- Li₂Ba₃S₄ (101̄4) surface (R3̄m): ML-r2SCAN+rVV10 surface energy σ 0.52 J/m^2
- TiZn3 (Pm-3m), (111) surface: ML-r2SCAN surface energy σ 1.54 J/m^2
- Lu17Rb6TcO36 (P1), (2-11) surface: ML-r2SCAN surface energy σ 0.82 J/m^2
- Ti₂SiAs (010) surface (Pma2): ML-LDA surface energy σ 1.63 J/m^2
- NbMnP (Pnma), (101) surface: ML-r2SCAN surface energy σ 2.07 J/m^2
- P₂F₄ (110) surface (P1̄): ML-r2SCAN+D4 surface energy σ 0.06 J/m^2
- TlAgMgCdS₄ (100) surface (Pc): ML-r2SCAN surface energy σ 0.40 J/m^2
- Sr₃Mg₆Al₄Au₁₀ (0001) surface (R3̄): ML-r2SCAN surface energy σ 0.86 J/m^2
- Rb₂Mo(O₂)₄ (111̄) surface (P2₁/c): ML-r2SCAN surface energy σ 0.19 J/m^2
- Ca₉Zn₃CrP₇ (010) surface (Pbam): ML-r2SCAN+rVV10 surface energy σ 0.96 J/m^2
- Sr₂Nb₂O₅ (132) surface (Cmcm): ML-r2SCAN surface energy σ 1.18 J/m^2
- AlP₃O₉ (0001) surface (P3̄c1): ML-r2SCAN surface energy σ 1.21 J/m^2
- LuSn₂N₃ (001) surface (I4/mmm): ML-r2SCAN surface energy σ 0.45 J/m^2
- CaAt₂ (202̄1) surface (P3̄m1): ML-r2SCAN+rVV10 surface energy σ 0.25 J/m^2
- MgHfFCu (32̄1̄1) surface (P3̄): ML-r2SCAN surface energy σ 0.96 J/m^2
- Ba₃HfO₅ (101) surface (Pnma): ML-r2SCAN surface energy σ 0.71 J/m^2
- TmSbO₄ (111̄) surface (P2/c): ML-r2SCAN+rVV10 surface energy σ 1.39 J/m^2
- MgIn (I41/amd), (103) surface: ML-r2SCAN surface energy σ 0.56 J/m^2
- Pu₄SeP₂ (0001) surface (R3̄m): ML-rev-vdW-DF2 surface energy σ 1.25 J/m^2
- Cs₃CaSn₂Br₉ (110) surface (Ima2): ML-r2SCAN+rVV10 surface energy σ 0.20 J/m^2
- MgGa2H2F6 (C2/m), (110) surface: ML-r2SCAN+rVV10 surface energy σ 0.42 J/m^2
- YZrRe₃Os (0001) surface (P6̄m2): ML-r2SCAN surface energy σ 2.55 J/m^2
- KVF₃ (221) surface (Pm3̄m): ML-r2SCAN+U surface energy σ 0.82 J/m^2
- CsYMnBr₆ (112̄2) surface (P312): ML-r2SCAN+U+rVV10 surface energy σ 0.22 J/m^2